Compound & Functional & Remark & Young's modulus [GPa] \\
\hline
amorphous 72.8HfO2-15.6La2O3-11.6SiO2 (mol%) & ML-r²SCAN+rVV10 & a learned potential made the glass & 115 \\
amorphous Co34N37Al29 (mass density 2.998 g cm⁻³) & ML-r²SCAN+rVV10 & a learned potential made the glass & 283 \\
amorphous Si46Al36B13P5 oxide & ML-r²SCAN+rVV10 & a learned potential made the glass & 71 \\
amorphous Ni2As96Se2 & ML-r²SCAN+rVV10 & a learned potential made the glass & 29.5 \\
amorphous 54.8Al2O3-41.3GeO2-4In2O3 (mol%) & ML-r²SCAN+rVV10 & a learned potential made the glass & 135 \\
amorphous Ge31P14Si6Te49 & ML-r²SCAN+rVV10 & a learned potential made the glass & 26.9 \\
amorphous Fe69P31 & ML-DFT-r2SCAN & a learned potential made the glass; the modulus is about 15% above a fully relaxed glass's & 155 \\
amorphous Ta64Bi25Ti11 oxide & ML-r²SCAN+rVV10 & a learned potential made the glass & 81 \\
amorphous Cu74Ni15P11 & ML-DFT-r2SCAN & a learned potential made the glass; the modulus is about 15% above a fully relaxed glass's & 91 \\
amorphous Si0.7La0.3O1.233N0.411 & ML-r²SCAN+rVV10 & a learned potential made the glass & 94 \\
amorphous Al44Hf36Si20 oxynitride with 60% N & ML-r²SCAN+rVV10 & a learned potential made the glass & 178 \\
amorphous 57Y2O3·43Al2O3 & ML-r²SCAN+rVV10 & a learned potential made the glass & 119 \\